None of the values below was calculated or measured; each is a machine-learned estimate of what the named method would yield. Some random noise has been added.

Entry for the Mo(110)-on-anti-anatase-type Mo2N(001) interface carrying C at an areal density of 11.1 nm^-2 (remark: not checked against measurements): estimated r2SCAN work of separation = 2.47 J/m².
The estimated r2SCAN+rVV10 functional places the separation energy per unit area (after relaxation, impurity kept on the side that minimizes the energy) for Cd(0001) on HfO2(001) (tetragonal zirconia structure) with 0.42 ML of Cl between them (remark: this method failed a lab check: a work of adhesion's change between two substrates) at 0.5 J/m².
What does estimated HSE06 give for the pair binding energy of a complex of a single Nb interstitial and one H atom in an interstitial position at nearest-neighbour separation in HfO2 (P21/c) (remark: all defects neutral)? about 1.2 eV.
Method: estimated HSE06; property: cumulative binding energy; structure: a vacancy decorated with one Zn and two N on adjacent substitutional sites in silicon (remark: all defects neutral); value: 6.2 eV.
For reference, the estimated HSE06 interstitial detachment energy (cost of moving the added interstitial far from the cluster, all species neutral) for the complex formed when the Zr_i defect joins a complex of one vacancy and three Al on adjoining lattice sites in Si (Fd-3m) is 2.0 eV.
With exchange and correlation described by estimated HSE06, the binding energy (neutral pair relative to its separate neutral parts, positive if bound) for the Ba_Ge substitutional defect immediately neighbouring a single Se atom replacing Si in SiGe, ordered as zinc blende (the real alloy is random) is about 2.91 eV.
The estimated r2SCAN segregation energy (dopant energy at the best interface site minus that inside the semiconductor) for substitutional Zn on the Si site at the interface between HfIr3 and SiGe(110) (remark: an idealized interface) is -0.5 eV.
Entry for Se on a host lattice site at the buried interface of ScPd2Ga-covered Si(001) (remark: an idealized interface): estimated r2SCAN segregation energy (final minus initial energy as the dopant leaves the semiconductor interior for the best interface site) = about -1.29 eV.
The estimated HSE06 functional places the neutral binding energy (referenced to the two isolated neutral defects, positive if pairing is favoured) for the 1NN complex of the Ni_i defect with Zr occupying one Si site in SiC (F-43m) at 0.4 eV.
Estimated r2SCAN | the CaAl2/Si(001) interface with Ge occupying one Si site (remark: an idealized interface) | bulk-to-interface segregation energy | 0.0 eV
In estimated HSE06, the pair binding energy (neutral charge states, negative if unbound) associated with the Bi-on-In substitution directly beside Ta at an interstitial site in zinc-blende InP is 0.7 eV.
For the Fe interstitial located at the Si(001)/amorphous Si0.9Ge0.1O2 boundary (remark: an idealized interface; a learned potential made the glass), estimated r2SCAN gives the segregation energy as -0.4 eV.
The predicted incremental binding energy (separate cluster and interstitial minus the combined complex, all neutral) for an interstitial S atom attached to a vacancy with four Bi on neighbouring lattice sites in silicon, using estimated HSE06, is 0.4 eV.
Question: For a single S atom replacing O and As occupying one O site side by side in rhombohedral LaAlO3, what is the pair dissociation energy (energy needed to split the neutral pair into isolated neutral defects) in estimated HSE06? Answer: 0.6 eV.
The estimated HSE06 data give the neutral-state binding energy for the 1NN complex of the H_Ge substitutional defect with a single Hf atom replacing Ge in SiGe, ordered as zinc blende (the real alloy is random) as 1.9 eV.
